Crystal & Symmetry & Case & Functional & Remark & Result \\
\hline
Ba$_{3}$Ir$_{2}$Au$_{2}$As$_{4}$ & P$\bar{3}$m1, #164 & - & ML-r2SCAN & - & DOS at the Fermi level 0.50 per eV per atom \\
GaB$_{3}$O$_{6}$ & R$\bar{3}$, #148 & evaluated at temperature T = 300 K & ML-r2SCAN & - & ρc_v 2.5 MJ/(m³ K) \\
PrThRh$_{2}$ & Imm2, #44 & - & ML-r2SCAN & - & E$_{coh}$ (SOC) 5.7 eV atom⁻¹ \\
Y$_{4}$Te$_{2}$I$_{3}$ & P$\bar{3}$m1, #164 & - & ML-HSE06+D3 & - & average volume per atom 31 Å³/atom \\
Si$_{2}$Hg$_{2}$As$_{2}$PN & P222$_{1}$, #17 & As vacancy, at the chemical potential limit most favorable to the defect & ML-r2SCAN with HSE06 band edges & further charges may be stable & defect formation energy ΔH$_{D}$,q (q = +2, E$_{F}$ = E$_{V}$) 1.4 eV \\
Ba$_{2}$NiGeGa & P4/nmm, #129 & - & ML-r2SCAN & - & ⟨ε$_{2}$^inter⟩ (800–2500 nm) 22 \\
Nb$_{7}$Mo$_{2}$AsS$_{20}$ & Pmmn, #59 & - & ML-r2SCAN+rVV10 & - & D$_{calc}$ 4.4 g/cm^3 \\
CuAl$_{2}$(211) (I4/mcm) covered by Ta(100) (Im$\bar{3}$m) & - & - & ML-r2SCAN+rVV10 & - & minimum atom–atom distance between film and substrate 2.6 Å \\